crystal  symmetry  method  Abbe number
monoclinic AtKS6Sr2  C2/m, #12  ML-r2SCAN shifted to the HSE06 gap  7.3